A fitted model's guesses (not calculations)

## Li₇Ti₂₁B₂₈W₉C₈ (P3m1)
ML-r²SCAN results
plasma energy in r2SCAN: 2.31 eV

## manganese neodymium tin fluoride Mn₂Nd₂SnF₁₀ (P4₂/mmc)
ML-r²SCAN results
remark: 4f levels left out
estimated band gap: 3.01 eV

## ordered ZnSnSb₀.₅As₁.₅ (P2₁/c), carbon replacing arsenic
ML-HSE06 results
remark: further charges may be stable
transition level above valence band (0/-1): 0.02 eV

## melt-quenched amorphous Si₂₄.₂La₁₃.₆O₄₈.₅N₁₃.₇
ML-HSE06 results
remark: a learned potential made the glass
estimated gap with tail states: 4.56 eV

## AgInTeS (Cc), (0 1 0) surface plane, from the bulk band edges
ML-r2SCAN+rVV10 results
ionization energy: 5.49 eV

## La3Mg7ZrNi4 (P4mm)
ML-r²SCAN results
plasma frequency: 2.95 eV

## AuGa on top of AlN(0001)
ML-r2SCAN with HSE06 band edges results
remark: this method failed a lab check
electron barrier: 2.49 eV

## melt-quenched amorphous Sr-doped GeO₂ (21 cation % Sr)
an ML model of a learned potential results
density: 3.71 g/cm³

## silver niobium sulfide AgNbS₂ (P6₃/mmc)
ML-r²SCAN results
bulk modulus: 95 GPa

## Ba₂ScNiP₃Rh₃ (Fm3̄m)
ML-r²SCAN results
plasma frequency: 3.39 eV

## Ga₂AsP(001) [zincblende (100)]/GaP(110) heterojunction
ML-r2SCAN+rVV10 with HSE06 band edges results
valence offset (film less substrate): 0.24 eV

## Na2CuInF7 (C2/c), neutral F vacancy, F-rich
ML-r²SCAN results
defect formation energy: 3.85 eV

## interface of Ca₀.₅Pb₀.₅Hf₀.₂₅Sn₀.₇₅O₃ with PbZr₀.₂₅Sn₀.₇₅O₃, strained to LaScO₃ (001)
an ML model of a dielectric-dependent hybrid + SOC results
remark: this method failed a lab check
electron barrier from the first layer into the second: -0.85 eV

## CuAl(112̄)/BaCu₂Se₂(100) stack
ML-r2SCAN+rVV10 with HSE06 band edges results
remark: this method failed a lab check
electron barrier: 0.92 eV

## Ta29SbN50 (Amm2), (010) surface
ML-r²SCAN results
ionization energy: 5.29 eV

## ClVS3 (Pm)
ML-r2SCAN and PBEsol+U results
static permittivity: 9.9